Machine-learning estimates, not calculations

estimated r2SCAN+rVV10 gives C40-type NbSi2(11−21) with an Ir(001) overlayer (remark: this method has passed no lab check, and failed one on pairs that react) an ideal work of separation of 5.3 J m-2. estimated r2SCAN+rVV10 predicts that CoGa(111) with an YZn(110) overlayer has an ideal work of separation of 3.68 J m-2. estimated r2SCAN+rVV10 predicts that Pm-3m BaZrO3(110) on C2/m SrBi2O4(100) has an ideal work of separation of 0.72 J m-2. estimated r2SCAN+rVV10 predicts that Tm(0001) with a Mo(110) overlayer has an ideal work of separation of 3.63 J m-2. estimated r2SCAN+rVV10 gives Sr3BiN(100) with a GdTaO4(001) overlayer an ideal work of separation of 1.41 J m-2. estimated r2SCAN+rVV10 predicts that Cu(100) with a NiAs(10-10) overlayer has an ideal work of separation of 2.18 J m-2. estimated r2SCAN+rVV10 predicts that SrMg2Sb2(0001) with a Pd3Sn(111) overlayer (remark: this method failed a lab check: work of separation) has an ideal work of separation of 1.39 J m-2. estimated r2SCAN+rVV10 gives Sr2SnS4(010) with a K3AuO(110) overlayer an ideal work of separation of 1 J m-2. estimated r2SCAN+rVV10 predicts that polar orthorhombic ZrO2(110) with a HfSi(001) overlayer (remark: this method failed a lab check: work of separation) has an ideal work of separation of 1.8 J m-2. estimated r2SCAN+rVV10 gives ZnSe(111)A with a MnIr(110) overlayer (remark: this method failed a lab check: work of separation) an ideal work of separation of 1.79 J m-2. estimated r2SCAN+rVV10 gives NaRhO2(10-14) with a Pd(110) overlayer (remark: this method failed a lab check: work of separation) an ideal work of separation of 1.77 J m-2. estimated r2SCAN+rVV10 predicts that MgSiN2(010) with a La2SiO5(100) overlayer has an ideal work of separation of 1.45 J m-2. estimated r2SCAN+rVV10 gives CaCN2(01-12) with a Nb3Pt(110) overlayer (remark: this method failed a lab check: work of separation) an ideal work of separation of 1.65 J m-2. estimated r2SCAN+rVV10 predicts that Pnnm PtO2(100) on Pnma PbBr2(001) has an ideal work of separation of 0.75 J m-2. estimated r2SCAN+rVV10 gives CsCuO(100) with a NbAs(001) overlayer (remark: this method failed a lab check: work of separation) an ideal work of separation of 0.42 J m-2. estimated r2SCAN+rVV10 predicts that RuB2(001) with a Ta2N(11-2-1) overlayer has an ideal work of separation of 4.71 J m-2. estimated r2SCAN+rVV10 predicts that RaF2(111) with a NaF(100) overlayer has an ideal work of separation of 0.69 J m-2. estimated r2SCAN+rVV10 predicts that Th(111) with a hexagonal C(0001) overlayer has an ideal work of separation of 0.82 J m-2. estimated r2SCAN+rVV10 gives CsAu(110) with a VH2(110) overlayer (remark: this method failed a lab check: work of separation) an ideal work of separation of 0.92 J m-2. estimated r2SCAN+rVV10 predicts that Im-3m Na(111) on Fm-3m Pd(110) has an ideal work of separation of 2.15 J m-2. estimated r2SCAN+rVV10 gives Fm-3m NiSi2(111) on Fm-3m BaTe(100) (remark: this method failed a lab check: work of separation) an ideal work of separation of 0.63 J m-2. estimated r2SCAN+rVV10 gives Pb(110) with a RuO2(100) overlayer an ideal work of separation of 1.22 J m-2. estimated r2SCAN+rVV10 predicts that Cmcm CaAg(001) on R-3m Ba3As2O8(01-12) (remark: this method failed a lab check: work of separation) has an ideal work of separation of 1.25 J m-2. estimated r2SCAN+rVV10 gives LaGa2(10-11) with a TiRe(100) overlayer an ideal work of separation of 3.55 J m-2. estimated r2SCAN+rVV10 predicts that LaRu2(111) with an YP(100) overlayer has an ideal work of separation of 1.6 J m-2. estimated r2SCAN+rVV10 gives Ba3V2O8(0001) with a ZrRh3(110) overlayer (remark: this method failed a lab check: work of separation) an ideal work of separation of 1.09 J m-2. estimated r2SCAN+rVV10 gives R-3c Ni3C(01-12) on Pm-3m TmTl(111) an ideal work of separation of 3.55 J m-2. estimated r2SCAN+rVV10 gives BeTe(110) with a CdF2(110) overlayer an ideal work of separation of 1.69 J m-2. estimated r2SCAN+rVV10 predicts that Pt3Ge2(100) with a HfSi(001) overlayer has an ideal work of separation of 3.71 J m-2. estimated r2SCAN+rVV10 gives Pm-3m SrTiO3(110) on F-43m GaAs(100) an ideal work of separation of 0.76 J m-2. estimated r2SCAN+rVV10 gives BeSe(110) with a TaS3(10-1) overlayer (remark: this method failed a lab check: work of separation) an ideal work of separation of 0.18 J m-2. estimated r2SCAN+rVV10 gives HgCdO2(100) with a Pt3Ge(101) overlayer (remark: this method failed a lab check: work of separation) an ideal work of separation of 1.33 J m-2.